## RaGa2As2O7 in R32
ML-r2SCAN results
remark: without LO-TO splitting
highest-frequency Γ mode without LO–TO splitting: 930 1/cm

## Tl2VO4(AsO4) in I-4m2
ML-r2SCAN results
valence-band hole effective mass: 3.0 m_e

## non-crystalline Sn–Si–Zn–O (17.7 at.% Sn, 10.1 at.% Si, 8.3 at.% Zn and 63.9 at.% O)
ML-r2SCAN results
remark: a learned potential made the glass
zero-frequency dielectric constant: 11

## a-CoNb (atomic ratio Co:Nb = 81:19)
ML-r2SCAN results
remark: a learned potential made the glass
mass density (ρ): 8.9 g/cm^3

## Mg4GaGe3 in P3m1
ML-r2SCAN results
bulk modulus B0: 57 GPa

## a-ZrO2 covered by Cr3La
ML-r2SCAN results
remark: a learned potential made the glass; this method failed a lab check
Φm,eff: 3.6 eV

## 1L SnS/Al(100)
ML-r2SCAN+rVV10 with HSE06 band edges results
remark: this method failed a lab check
n-type SBH: 0.9 eV

## MgGa4Se7 in Pmn21, interstitial Ga
ML-r2SCAN with HSE06 band edges results
remark: further charges may be stable
(0/-) thermodynamic transition level above the valence band edge: 2.2 eV

## Ga4SbSe3(112) surface in I4/mmm
ML-r2SCAN results
surface energy γ: 0.3 J/m^2

## AgAu2 in Cmcm
ML-r2SCAN results
electrical resistivity at 300 K: 3.7 μΩ·cm

## BaNaLiGeTe4 in P-1
ML-HSE06 results
estimated Eg: 1.2 eV

## ScVO4 in I41/amd, V on Sc's site
ML-DD-RSH-CAM results
remark: further charges may be stable
(+/0) thermodynamic transition level above the valence band edge: 2.0 eV

## Re2P/AlGaN2(10-10)
ML-r2SCAN with HSE06 band edges results
remark: this method failed a lab check
n-type SBH: 1.5 eV

## MgTa4O11 in P41, O migration by the vacancy mechanism, charge: -2, path: the easiest
ML-r2SCAN on a learned potential's paths results
migration barrier: 0.8 eV

## Sr3SO6 in R-3, vacancy on the O sublattice
ML-DD-RSH-CAM results
remark: further charges may be stable
(+/0) thermodynamic transition level above the valence band edge: 4.4 eV

## non-crystalline La–W–Ta–O (17.8 at.% La, 9.1 at.% W, 5.5 at.% Ta and 67.6 at.% O)
ML-r2SCAN+rVV10 results
remark: a learned potential made the glass
energy of formation from the elements: -3.2 eV per atom